Estimated by a model fitted to DFT

compound & functional & remark & result \\
\hline
BaAl$_2$O$_4$ (0001) [P6$_3$22] deposited on SnS (100) [Pnma] & estimated r2SCAN+rVV10 & - & ideal work of separation (W$_{sep}$) 0.58 J/m2 \\
Lu$_2$Si$_2$O$_7$ (010) [C2/m] deposited on BaI$_2$ (001) [Pnma] & estimated r2SCAN+rVV10 & - & ideal work of separation (W$_{sep}$) 0.73 J/m2 \\
LaRh$_2$ (100) [Fd$\bar{3}$m] deposited on Fe (110) [Im$\bar{3}$m] & estimated r2SCAN+rVV10 & - & ideal work of separation (W$_{sep}$) 3.44 J/m2 \\
CoSi$_2$ (111) [Fm$\bar{3}$m] deposited on Zr$_5$Si$_3$ (10$\bar{1}$1) [P6$_3$/mcm] & estimated r2SCAN+rVV10 & - & ideal work of separation (W$_{sep}$) 3.3 J/m2 \\
I-43m Li3NbO4(100) on P42/ncm AuI(001) & estimated r2SCAN+rVV10 & - & ideal work of separation (W$_{sep}$) 0.27 J/m2 \\
SiGe (110) [F$\bar{4}$3m] deposited on AlTaO$_4$ (010) [Pbcn] & estimated r2SCAN+rVV10 & - & ideal work of separation (W$_{sep}$) 0.73 J/m2 \\
NbP (101) [I4$_1$md] deposited on ZrTe (11$\bar{2}$0) [P$\bar{6}$m2] & estimated r2SCAN+rVV10 & - & ideal work of separation (W$_{sep}$) 2.27 J/m2 \\
PdCoO$_2$ (0001) [R$\bar{3}$m] deposited on SeO$_2$ (100) [P4$_2$/mbc] & estimated r2SCAN+rVV10 & this method failed a lab check: work of separation & ideal work of separation (W$_{sep}$) 1.76 J/m2 \\
Ta$_3$Al$_2$C (100) [P4$_1$32] deposited on LiPb (10$\bar{1}$1) [R$\bar{3}$m] & estimated r2SCAN+rVV10 & - & ideal work of separation (W$_{sep}$) 2.13 J/m2 \\
ErSb (100) [Fm$\bar{3}$m] deposited on TaC (100) [Fm$\bar{3}$m] & estimated r2SCAN+rVV10 & - & ideal work of separation (W$_{sep}$) 1.42 J/m2 \\
Ta (110) [Im$\bar{3}$m] deposited on ZnS (110) [F$\bar{4}$3m] & estimated r2SCAN+rVV10 & this method failed a lab check: work of separation & ideal work of separation (W$_{sep}$) 2.6 J/m2 \\
film of Al (111) on Mo$_2$C (101) (ζ-Fe2N type) & estimated r2SCAN+rVV10 & this method has passed no lab check, and failed one on pairs that react & separation work 3.43 J/m2 \\
FeNi$_3$ (111) [Pm$\bar{3}$m] deposited on As (0001) [R$\bar{3}$m] & estimated r2SCAN+rVV10 & - & ideal work of separation (W$_{sep}$) 1.86 J/m2 \\
R-3m MoB2(10-11) on I41/amd ZrSiO4(110) & estimated r2SCAN+rVV10 & this method failed a lab check: work of separation & ideal work of separation (W$_{sep}$) 1.67 J/m2 \\
YPo (100) [Fm$\bar{3}$m] deposited on Nb$_5$N$_6$ (10$\bar{1}$0) [P6$_3$/mcm] & estimated r2SCAN+rVV10 & - & ideal work of separation (W$_{sep}$) 2.69 J/m2 \\
BaGeF$_6$ (01$\bar{1}$2) [R$\bar{3}$m] deposited on MgWO$_4$ (110) [P2/c] & estimated r2SCAN+rVV10 & - & ideal work of separation (W$_{sep}$) 1.03 J/m2 \\
Pm-3m TiTc(110) on Fm-3m BaF2(111) & estimated r2SCAN+rVV10 & this method failed a lab check: work of separation & ideal work of separation (W$_{sep}$) 0.65 J/m2 \\
BaPd (010) [Cmcm] deposited on AlInAs$_2$ (100) [P$\bar{4}$m2] [zincblende (110)] & estimated r2SCAN+rVV10 & this method failed a lab check: work of separation & ideal work of separation (W$_{sep}$) 0.94 J/m2 \\
CdS (0001)A [P6$_3$mc] deposited on La$_2$O$_2$Se (0001) [P$\bar{3}$m1] & estimated r2SCAN+rVV10 & - & ideal work of separation (W$_{sep}$) 0.94 J/m2 \\
Co (0001) [P6$_3$/mmc] deposited on BiTaO$_4$ (010) [Pnna] & estimated r2SCAN+rVV10 & this method failed a lab check: work of separation & ideal work of separation (W$_{sep}$) 0.55 J/m2 \\
PdHg (101) [P4/mmm] deposited on MgTa$_2$O$_6$ (100) [P4$_2$/mnm] & estimated r2SCAN+rVV10 & this method failed a lab check: work of separation & ideal work of separation (W$_{sep}$) 0.62 J/m2 \\
YZn (110) [Pm$\bar{3}$m] deposited on TiC (100) [Fm$\bar{3}$m] & estimated r2SCAN+rVV10 & - & ideal work of separation (W$_{sep}$) 2.56 J/m2 \\
RbGeI$_3$ (100) [Pm$\bar{3}$m] deposited on Cu$_2$ZnSnSe$_4$ (001) [I$\bar{4}$] & estimated r2SCAN+rVV10 & - & ideal work of separation (W$_{sep}$) 0.4 J/m2 \\
Pt (111) [Fm$\bar{3}$m] deposited on TbZn (110) [Pm$\bar{3}$m] & estimated r2SCAN+rVV10 & - & ideal work of separation (W$_{sep}$) 4.53 J/m2 \\
CuInSe$_2$ (101) [I$\bar{4}$2d] deposited on Bi$_2$Se$_3$ (0001) [R$\bar{3}$m] & estimated r2SCAN+rVV10 & - & ideal work of separation (W$_{sep}$) 0.22 J/m2 \\
Ni(001) on VB(101) (CrB structure) & estimated r2SCAN+rVV10 & this method has passed no lab check, and failed one on pairs that react & separation work 4.71 J/m2 \\
WC (10$\bar{1}$0) [P$\bar{6}$m2] deposited on PrCd (111) [Pm$\bar{3}$m] & estimated r2SCAN+rVV10 & - & ideal work of separation (W$_{sep}$) 3.1 J/m2 \\
Mo (110) [Im$\bar{3}$m] deposited on BaCu$_4$S$_3$ (021) [Cmcm] & estimated r2SCAN+rVV10 & this method failed a lab check: work of separation & ideal work of separation (W$_{sep}$) 2.71 J/m2 \\
Na (111) [Im$\bar{3}$m] deposited on Cr (100) [Im$\bar{3}$m] & estimated r2SCAN+rVV10 & - & ideal work of separation (W$_{sep}$) 1 J/m2 \\
LaBO$_3$ (101) [Pnma] deposited on HfO$_2$ (001) [P4$_2$/nmc] & estimated r2SCAN+rVV10 & - & ideal work of separation (W$_{sep}$) 1.68 J/m2 \\
HoHg (110) [Pm$\bar{3}$m] deposited on NbN (100) [Fm$\bar{3}$m] & estimated r2SCAN+rVV10 & - & ideal work of separation (W$_{sep}$) 2.26 J/m2 \\
ScAl$_3$ (110) [Pm$\bar{3}$m] deposited on CuS$_2$ (110) [Pa$\bar{3}$] & estimated r2SCAN+rVV10 & - & ideal work of separation (W$_{sep}$) 3.56 J/m2 \\